Within ML-r²SCAN+rVV10, C$_{4}$H$_{14}$Cl$_{2}$NO$_{8}$Ho [P2$_{1}$] is found to have a hole density-of-states effective mass of 8.9 mₑ.
LiCaVO$_{4}$ [Cmcm] was studied in ML-r²SCAN, where its hole density-of-states effective mass equals 4.1 mₑ.
Cs$_{2}$NaRh$_{3}$F$_{12}$ [R-3m] was studied in ML-r²SCAN, where its hole density-of-states effective mass equals 12.6 mₑ.
Within ML-r²SCAN+U, CsAcW$_{2}$S$_{7}$ [P4/mmm] is found to have a hole density-of-states effective mass of 2.81 mₑ.
K$_{2}$AsF$_{5}$ [P4/mmm] was studied in ML-r²SCAN, where its hole density-of-states effective mass equals 7.9 mₑ.
CaAmTaCd$_{3}$O$_{8}$ [Pmn2$_{1}$] was studied in ML-r²SCAN, where its hole density-of-states effective mass equals 8.5 mₑ.
Within ML-r²SCAN, Tb2CuO4 [Cmce] is found to have a hole density-of-states effective mass of 3.04 mₑ.
C$_{13}$H$_{12}$ClNO$_{3}$S [P-1] was studied in ML-r²SCAN+rVV10, where its hole density-of-states effective mass equals 9.5 mₑ.
Sn4PSe2N3 [P-1] was studied in ML-r²SCAN, where its hole density-of-states effective mass equals 1.44 mₑ.
Within ML-r²SCAN, FeZrO$_{3}$ [P-31m] is found to have a hole density-of-states effective mass of 23.1 mₑ.
Within ML-r²SCAN, FrTlCeF6 [Cmcm] is found to have a hole density-of-states effective mass of 5.7 mₑ.
TlGaSiAsS$_{2}$ [C2] was studied in ML-r²SCAN+rVV10, where its hole density-of-states effective mass equals 1.79 mₑ.
NaAgReF$_{6}$ [P-31c] was studied in ML-r²SCAN, where its hole density-of-states effective mass equals 13.8 mₑ.
Within ML-r²SCAN, Rb$_{2}$LiMnF$_{6}$ [P-1] is found to have a hole density-of-states effective mass of 10.6 mₑ.
C16H15N3O3S [P-1] was studied in ML-r²SCAN+rVV10, where its hole density-of-states effective mass equals 8.4 mₑ.
Within ML-r²SCAN, InCuRu3O3F13 [C2/c] is found to have a hole density-of-states effective mass of 9.9 mₑ.